Surrogate-model predictions

formula; symmetry; system; method; remark; result
wurtzite GaN; P63mc; interstitial O atom paired with a single Zn atom replacing Ga at nearest-neighbour distance; ML-estimated HSE06; shallow levels aren't counted; transition level above valence band (-1/-3) 3.16 eV
o-HfO2; Pca21; complex of an I_O substitution and substitutional Zr on the Hf sublattice; ML-predicted HSE06; shallow levels aren't counted; ε(+3/+1) above the valence band maximum 1.02 eV
β-Si3N4; -; Sb_Si substitution beside Re replacing a Si atom; ML-HSE06; -; binding energy (positive if they attract) (Re_Si(-1) + Sb_Si(+1) → Re_Si–Sb_Si(0)) 1.2 eV
wurtzite ZnO; -; C-on-O substitution and substitutional Na on the Zn site side by side; ML-estimated HSE06; -; charge-conserving binding energy for C_O(+1) + Na_Zn(-1) → C_O–Na_Zn(0) 1.04 eV
diamond; -; complex of the Co_i defect and an interstitial Cu atom at nearest-neighbour separation; ML-HSE06; -; energy gain upon Co_i(+1) + Cu_i(+1) → Co_i–Cu_i(+2) -0.77 eV
germanium; -; Cl interstitial directly beside substitutional Sb on the Ge site; surrogate HSE06; -; binding energy of the +1 complex 0 eV
monoclinic Ga2O3; -; carbon atom occupying a gallium site next to a missing oxygen atom; estimated HSE06; -; Fermi-level-dependent binding energy at the conduction band's bottom 0.61 eV
tetragonal ZrO2; -; Ar atom at an interstitial site in charge state 0; ML-r2SCAN; -; long-range migration barrier 1.43 eV